KYO2(10-14) slab [#166], from the bulk band edges by ML-DFT-HSE06 → IP 4.98 eV
Ta15In3Sn2(01-12) slab [#148] by ML-DFT-r2SCAN → E_vac − E_F 4.19 eV